Estimates, from a fitted model

Columns: ML-estimated formation enthalpy [eV/atom]; ML-estimated volume per atom V₀ [Å³]
PbU3, -0.06 25
Gd2UO6, -3.7 13.9
UK2S2O10 (Pnma, #62), -2.2 15.4
PuNaCs2Br6 (Fm-3m, #225), -2.1 37
O6Si2Th, -3.5 13.2
ThAl2Rh5, -0.9 15.6
U2GeH4O10 (Fddd, #70), -2.2 12.8
Re3U2K11O22, -2.3 16.9
Rb2PuAgCl6, -2.0 30
AcIO, -3.1 27
U2SiNa4O10 (Fddd, #70), -2.9 14.0
Pu3Eu4S4, -1.9 27
NpSe2, -1.6 23
PtNp, -0.9 22
Cu3UO6, -1.8 12.3
UMoS6, -1.0 23
U1.3Ti1.7O6, -3.5 12.5
UDy3O4F7, -4.0 13.6
Hg2O4U (P2/c, #13), -2.0 16.2
Co3ThSi3, -0.67 14.6
K2PoBr4, -1.3 36
U2SiK4O10 (Fddd), -3.0 16.5
NaSe3U, -1.4 27
UAg2O4, -2.0 14.5